Machine-learning estimates, not calculations

With ML-predicted HSE06, we obtain for Co at an interstitial site with substitutional N on the O site as its nearest neighbour in ferroelectric orthorhombic HfO2 (remark: shallow levels aren't counted) a +4/+2 charge-state transition energy above the VBM of 1.22 eV.

With estimated HSE06, we obtain for the first-neighbour pair formed by the Ge-on-C substitution and Ge substituting for Si in 4H-SiC [P63mc] a binding energy (positive if they attract) (Ge_C(+1) + Ge_Si(0) → Ge_C–Ge_Si(+1)) of -0.01 eV.